Estimates, from a fitted model

# ML-estimated forbidden gap [electronvolts]; ML-estimated bulk modulus [GPa]; ML-estimated volume per atom [Å³/atom]; ML-estimated enthalpy of formation from the elements [eV/atom]; ML-estimated Debye temperature Θ_D [K]
SbN: 1.38, 51, 16.86, 0.20, 300
Co2Sn3S3: 0.46, 90, 18.81, -0.44, 340
Si46H32: 2.21, 25, 16.97, 0.04, 400
CdF6MoSe3: 2.35, 23, 18.52, -1.78, 190
In1.9Sb1.1S2: 1.23, 36, 25.8, -0.52, 200
K4CdAs1.94W0.06: 1.18, 17, 38.3, -0.48, 170
GeAs0.95Ga0.05: 0.93, 43, 22.9, -0.07, 270
C3N3.6Fe0.4: 4.40, 38, 15.56, 0.35, 370
Ca8V6GeN16: 1.51, 110, 13.19, -1.19, 510
Nd0.93Sm0.07NbO4: 4.65, 140, 13.32, -3.40, 410
NaCu2Nb3O10: 2.04, 160, 11.24, -2.33, 500
Sc1.26Yb0.74Si2O7: 4.12, 160, 11.92, -3.52, 580
HgIn2GeS6: 2.49, 35, 23.8, -0.58, 210
AlCuPO5: 3.44, 80, 12.03, -2.47, 500
Br6H6O20Pt: 2.65, 21, 13.03, -0.25, 240
ErO6SbSr2: 4.09, 150, 13.91, -3.05, 460
Sr1.27Eu0.73GeSe4: 2.04, 38, 28.3, -1.52, 200
Si3As4: 1.10, 52, 22.0, -0.12, 320
BeIn2Se4 (I-4): 2.15, 42, 25.2, -0.72, 230
tetragonal Mn(HgCl2)2 (P42/mbc): 3.48, 21, 26.6, -1.06, 140
Tl1.9K0.1TeBr6: 2.09, 18, 33.3, -0.67, 120
NiC2(ON)2: 3.43, 38, 11.90, -0.49, 380
BaIn3Ga5S13: 2.96, 42, 23.4, -1.05, 260
Ca3MnCoO5.4Cl0.6: 1.99, 120, 12.82, -2.62, 470